Surrogate-model predictions

Fm-3m NdS(100) on Pm-3m KMgF3(110) by ML-predicted r2SCAN+rVV10 (remark: this method failed a lab check: work of separation) -> interface separation energy 0.85 J/m²
iridium triphosphide (100) on strontium hafnate (010) by ML-predicted r2SCAN+rVV10 -> interface separation energy 1.13 J/m²
holmium monosulfide (100) on molybdenum trioxide (100) by ML-predicted r2SCAN+rVV10 (remark: this method failed a lab check: work of separation) -> interface separation energy 1.84 J/m²
tin (100) in contact with calcium titanate (001) (orthorhombic perovskite type) by ML-predicted r2SCAN+rVV10 (remark: this method failed a lab check: a work of adhesion's change between two substrates) -> work of interfacial separation per unit area 0.55 J/m²